## Zr4Ni3Cu (Pmm2)
ML-r²SCAN results
ΔEf: -0.37 eV per atom

## Rb4Li3ZnBiO3 (C2/m)
ML-HSE06+D3 results
ΔEf: -1.22 eV per atom